Q: What does ML-r2SCAN give for the (112) face of ferric arsenate (FeAsO4) (Cmcm)?
A: The VBM depth below vacuum is 7.71 eV.

Task: estimate the ML-HSE06 result for a Ce-on-Ca antisite in Ca5Ce3ScO14 (P-1) (remark: further charges may be stable).
Answer: (+/0) CTL above the VBM 3.02 eV

Q: What does ML-r2SCAN give for glassy W0.52Ti0.31Hf0.11Sr0.06O2.46 (remark: a learned potential made the glass)?
A: The dielectric constant κ (static) is 14.2.

Task: estimate the ML-r2SCAN result for the Ti2SnO6(110) surface (C2/c).
Answer: VBM depth below vacuum 7.90 eV

Q: What does ML-r2SCAN give for a single Bi ↔ S site swap in Bi2MgS4 (Pnma) (charge: 0)?
A: The formation energy of a pair of neighbouring anti-site defects is 2.83 eV.

Q: What does ML-r2SCAN give for TiPoO4 (P3)?
A: The predicted electronic band gap is 2.85 eV.

Task: estimate the ML-r²SCAN+rVV10 with HSE06 band edges result for an In-on-Bi antisite in BiIn3Te6 (P-1) (remark: further charges may be stable).
Answer: (0/−) CTL above the VBM 0.86 eV

Task: estimate the ML-r2SCAN result for MgSiSbP (Cc).
Answer: direction-averaged phonon thermal conductivity of the isotopically pure crystal at 300 K from the Boltzmann transport equation with r2SCAN 11.9 W/(m K)

Q: What does ML-r²SCAN with HSE06's shift give for glassy Ge0.33Sb0.08Te0.59 (remark: a learned potential made the glass; this method failed a lab check)?
A: The predicted Tauc band gap is 0.44 eV.

Task: estimate the ML-r²SCAN+rVV10 result for Mn5Ge3(0001) deposited on KMgF3(100) (remark: this method failed a lab check).
Answer: work of separation 0.73 J/m2

Task: estimate the ML-r2SCAN result for the HfO2/AgZr interface, interfacial oxygen 4.5 nm⁻² (remark: a learned potential made the glass).
Answer: rigid work of separation 3.61 J/m2

Q: What does ML-r²SCAN+rVV10 give for Co2MnSi(111) deposited on BaI2(001) (remark: this method failed a lab check)?
A: The work of separation is 0.90 J/m2.